Machine-learning estimates, not calculations

A nearest-neighbor pair of In substituting for Ga and Ga in place of one Sb atom in zinc-blende GaSb was studied in ML-estimated HSE06 (remark: shallow levels aren't counted), where its 0/-1 level relative to the VBM equals 0.21 eV.

Interstitially diffusing W, q = +3 in monoclinic ZrO2 was studied in ML-r2SCAN, where its migration barrier equals 2.65 eV.

Within ML-estimated HSE06, a complex of the La_Hf substitutional defect and an interstitial N atom at nearest-neighbour separation in polar orthorhombic HfO2 (Pca21) is found to have a pair binding energy (La_Hf(-1) + N_i(+2) → La_Hf–N_i(+1)) of 0.67 eV.

Within surrogate HSE06, Si substituting for Ti beside Fe on the Ti site in tetragonal SrTiO3 (I4/mcm) (remark: shallow levels aren't counted) is found to have an energy of the +1/-1 transition above the valence band top of 0.88 eV.

Interstitially diffusing Be, q = 0 in silicon was studied in ML-r2SCAN, where its migration barrier equals 0.54 eV.

Within surrogate HSE06, interstitial O beside a Cl_O substitution in corundum (Al2O3) is found to have an energy gain upon Cl_O(+1) + O_i(+2) → Cl_O–O_i(+3) of -0.02 eV.

Within estimated HSE06, the Si_C-Te_Si complex in 4H-SiC is found to have an energy released by the reaction Si_C(0) + Te_Si(0) → Si_C–Te_Si(0) of 0.72 eV.

Within ML-estimated HSE06, a titanium atom occupying an aluminum site next to interstitial iron in wurtzite AlN is found to have a binding energy for all-neutral constituents of 0.67 eV.

Within surrogate HSE06, the Se-on-P substitution and substitutional C on the In site side by side in zinc-blende InP is found to have a binding energy for all-neutral constituents of 1.16 eV.

A single Ga atom replacing Ge as a nearest neighbour of an interstitial Cu atom in rutile GeO2 was studied in ML-predicted HSE06 (remark: shallow levels aren't counted), where its +2/+1 level relative to the VBM equals 0.36 eV.

Within surrogate HSE06, the As_N-O_i complex in beta-Si3N4 (P63/m) (remark: shallow levels aren't counted) is found to have an energy of the +2/+1 transition above the valence band top of 0.81 eV.

Cl in interstitial configuration carrying total charge +3 in rock-salt MgO was studied in surrogate r2SCAN, where its migration enthalpy equals 1.68 eV.

Within ML-predicted HSE06, I on N's site next to N on B's site in cubic BN (remark: shallow levels aren't counted) is found to have a transition level above valence band (+2/+1) of 2.65 eV.

The C_Zr-Ti_Zr pair in ZrSiO4 (I41/amd) was studied in ML-predicted HSE06, where its charge-conserving binding energy for C_Zr(+1) + Ti_Zr(0) → C_Zr–Ti_Zr(+1) equals 0.34 eV.

Ga on W's site next to La on W's site in 2H-WSe2 was studied in ML-estimated HSE06, where its binding energy of the +1 complex equals 1.2 eV.

One Si atom in place of a host Ga atom and an empty Ga lattice site on neighbouring sites in wurtzite GaN was studied in ML-predicted HSE06 (remark: shallow levels aren't counted), where its transition level above valence band (-1/-2) equals 1.88 eV.